Estimates from a network trained on simulations:

ML-r2SCAN meta-GGA gives the TiW/amorphous HfSiO₄ interface (remark: a learned potential made the glass) an unrelaxed interfacial separation energy per unit area of 2.7 J/m².

ML-r2SCAN meta-GGA predicts that the Be₃La/amorphous HfSiO₄ interface (remark: a learned potential made the glass) has an unrelaxed interfacial separation energy per unit area of 2.3 J/m².

ML-r2SCAN meta-GGA gives the Al₃Ca/amorphous Al₂O₃ interface, interfacial oxygen 2 nm⁻² (remark: a learned potential made the glass) an unrelaxed interfacial separation energy per unit area of 1.9 J/m².

ML-r2SCAN meta-GGA predicts that Al3Ir on amorphous Al2O3 (remark: a learned potential made the glass) has an unrelaxed interfacial separation energy per unit area of 1.8 J/m².

ML-r2SCAN meta-GGA gives the PbRu/amorphous Al₂O₃ interface (remark: a learned potential made the glass) an unrelaxed interfacial separation energy per unit area of 0.2 J/m².

ML-r2SCAN meta-GGA gives the largely disordered PtY/amorphous HfSiO₄ interface (remark: a learned potential made the glass) an unrelaxed interfacial separation energy per unit area of 2.8 J/m².

ML-r2SCAN meta-GGA predicts that the Zr₃Be/amorphous Al₂O₃ interface (remark: a learned potential made the glass) has an unrelaxed interfacial separation energy per unit area of 3.6 J/m².

ML-r2SCAN meta-GGA gives the LaSi/amorphous HfSiO₄ interface (remark: a learned potential made the glass) an unrelaxed interfacial separation energy per unit area of 2.1 J/m².